Surrogate-model predictions

At the ML-estimated r2SCAN+rVV10 level, Co2FeAl(111) [Fm-3m] grown on Sr2PdO3(001) [Immm] (remark: this method failed a lab check: work of separation) shows a work of separation of 1.4 J/m^2.
According to ML-estimated r2SCAN+rVV10, NdB6(111) [Pm-3m] grown on FeP2(001) [Pnnm] (remark: this method failed a lab check: work of separation) has a work of separation of 2.1 J/m^2.
According to ML-estimated r2SCAN+rVV10, MgPd(110) [Pm-3m] grown on Zr5Ge3(10-10) [P63/mcm] has a work of separation of 3 J/m^2.
At the ML-estimated r2SCAN+rVV10 level, SnS2(0001) [P-3m1] grown on CuBSe2(110) [I-42d] shows a work of separation of 0.2 J/m^2.
According to ML-estimated r2SCAN+rVV10, Fe3Al2Si4(010) [Cmcm] grown on KI(100) [Fm-3m] (remark: this method failed a lab check: work of separation) has a work of separation of 0.4 J/m^2.
At the ML-estimated r2SCAN+rVV10 level, SrPd2(110) [Fd-3m] grown on ZnAl2O4(110) [Fd-3m] (remark: this method failed a lab check: work of separation) shows a work of separation of 1.9 J/m^2.
According to ML-estimated r2SCAN+rVV10, Pm-3m HfIr3(111) on P63/mmc Ti2InN(0001) has a work of separation of 5.8 J/m^2.
According to ML-estimated r2SCAN+rVV10, Th(100) [Fm-3m] grown on CaZnF4(001) [I41/a] (remark: this method failed a lab check: work of separation) has a work of separation of 1.8 J/m^2.
According to ML-estimated r2SCAN+rVV10, CuZn(110) on a FeSi-type RhSi(001) substrate (remark: this method has passed no lab check, and failed one on pairs that react) has a work of separation of 2.6 J/m^2.
At the ML-estimated r2SCAN+rVV10 level, Nb3B4(001) [Immm] grown on BaF2(111) [Fm-3m] (remark: this method failed a lab check: work of separation) shows a work of separation of 0.8 J/m^2.
At the ML-estimated r2SCAN+rVV10 level, SrGa4O7(001) [C2/c] grown on PrAlO3(11-20) [R-3c] shows a work of separation of 1.8 J/m^2.
At the ML-estimated r2SCAN+rVV10 level, AlTi4N3(0001) [P63/mmc] grown on TaON(100) [P21/c] (remark: this method failed a lab check: work of separation) shows a work of separation of 3.8 J/m^2.
At the ML-estimated r2SCAN+rVV10 level, Ge2As2Te5(0001) [P-3m1] grown on RbSmSe2(0001) [R-3m] shows a work of separation of 0.3 J/m^2.
At the ML-estimated r2SCAN+rVV10 level, R-3m Ti8C5(01-12) on P6/mmm YCu5(0001) shows a work of separation of 2.8 J/m^2.
According to ML-estimated r2SCAN+rVV10, Pt2Ge3(001) [Pnma] grown on NbP(001) [I41md] has a work of separation of 3.6 J/m^2.
According to ML-estimated r2SCAN+rVV10, W(100) [Im-3m] grown on Li2AgSb(110) [F-43m] (remark: this method failed a lab check: work of separation) has a work of separation of 2.4 J/m^2.